Estimates for ideal, clean interfaces

Rb₂TeCl₆(111) grown on NiCl₂(0001) | ML-estimated r2SCAN+rVV10 | W_sep: 0.23 J m-2
LuS(100) grown on MoSi₂(001) | ML-estimated r2SCAN+rVV10 | W_sep: 2 J m-2
RbTmS₂(10-14) grown on GaAs(110) | ML-estimated r2SCAN+rVV10 | W_sep: 0.59 J m-2
NiSb₂(010) grown on LaCuOSe(101) | ML-estimated r2SCAN+rVV10 (remark: this method failed a lab check: work of separation) | W_sep: 0.69 J m-2
VTc(110) grown on Cs₂PtC₂(10-10) | ML-estimated r2SCAN+rVV10 (remark: this method failed a lab check: work of separation) | W_sep: 0.69 J m-2
ScAl₃(110) grown on NiFe₂O₄(100) [spinel (110)] | ML-estimated r2SCAN+rVV10 (remark: this method failed a lab check: work of separation) | W_sep: 2.83 J m-2
Ga(010) deposited on ZrO₂(100) (polar orthorhombic hafnia type) | ML-estimated r2SCAN+rVV10 (remark: this method failed a lab check: a work of adhesion's change between two substrates) | W_sep: 0.9 J m-2
Pnma TiSi(001) on Fm-3m PbTe(110) | ML-estimated r2SCAN+rVV10 (remark: this method failed a lab check: work of separation) | W_sep: 1.21 J m-2
In(001) grown on Nb(111) | ML-estimated r2SCAN+rVV10 | W_sep: 2.88 J m-2
Bi₂GeO₅(100) grown on tetragonal HfO₂(100) | ML-estimated r2SCAN+rVV10 | W_sep: 1.89 J m-2
TaP(001) grown on Be(0001) | ML-estimated r2SCAN+rVV10 | W_sep: 4.56 J m-2
Ru(10-10) grown on LiPd(10-11) | ML-estimated r2SCAN+rVV10 | W_sep: 3.26 J m-2
ScS(100) grown on Au(100) | ML-estimated r2SCAN+rVV10 | W_sep: 1.8 J m-2
Fm-3m Cu(111) on R-3m KErTe2(0001) | ML-estimated r2SCAN+rVV10 (remark: this method failed a lab check: work of separation) | W_sep: 0.36 J m-2
ZrB₂(10-11) grown on FeSi(110) | ML-estimated r2SCAN+rVV10 (remark: this method failed a lab check: work of separation) | W_sep: 3.48 J m-2
Pd₃Sn(100) grown on Hf₂Si(211) | ML-estimated r2SCAN+rVV10 | W_sep: 4.33 J m-2
Na(100) grown on SiC(110) [F-43m] | ML-estimated r2SCAN+rVV10 (remark: this method failed a lab check: work of separation) | W_sep: 1.07 J m-2
SnF₃(100) grown on RuSb₂(010) | ML-estimated r2SCAN+rVV10 | W_sep: 0.6 J m-2
P63/mmc ZrNi3(0001) on Fm-3m ScSe(100) | ML-estimated r2SCAN+rVV10 | W_sep: 1.98 J m-2
Nb₂GaC(0001) grown on K₂S(111) | ML-estimated r2SCAN+rVV10 (remark: this method failed a lab check: work of separation) | W_sep: 0.84 J m-2
Nb₃Al₂C(110) grown on TiS₃(001) | ML-estimated r2SCAN+rVV10 (remark: this method failed a lab check: work of separation) | W_sep: 2.54 J m-2
TiRe(100) grown on V₃Si(100) | ML-estimated r2SCAN+rVV10 | W_sep: 5.8 J m-2
Si₂N₂O(010) grown on AlN(10-10) | ML-estimated r2SCAN+rVV10 | W_sep: 3.93 J m-2
MgCu₂(100) grown on SiO₂(001) [I-42d] | ML-estimated r2SCAN+rVV10 (remark: this method failed a lab check: work of separation) | W_sep: 3.08 J m-2
ScPt₃(111) grown on YCo₅(10-10) | ML-estimated r2SCAN+rVV10 | W_sep: 3.62 J m-2
rhombohedral Al₂O₃(01-12) grown on PtS(001) | ML-estimated r2SCAN+rVV10 | W_sep: 0.6 J m-2
LaPt₂(110) grown on NbTe₄(110) | ML-estimated r2SCAN+rVV10 | W_sep: 1.82 J m-2
Co₂FeAl(110) grown on MoO₃(100) | ML-estimated r2SCAN+rVV10 (remark: this method failed a lab check: work of separation) | W_sep: 1.51 J m-2
Y(0001) on LaGaO3(120) (orthorhombic perovskite structure) | ML-estimated r2SCAN+rVV10 (remark: this method failed a lab check: a work of adhesion's change between two substrates) | W_sep: 2.86 J m-2
PdCoO₂(01-15) grown on Pt₃Ge(101) | ML-estimated r2SCAN+rVV10 | W_sep: 2.58 J m-2
Hf₃Ge₂(100) grown on Hf₅Ge₃(10-10) | ML-estimated r2SCAN+rVV10 | W_sep: 3.47 J m-2
Fd-3m YPt2(110) on P4/mbm Hf3Si2(100) | ML-estimated r2SCAN+rVV10 | W_sep: 3.85 J m-2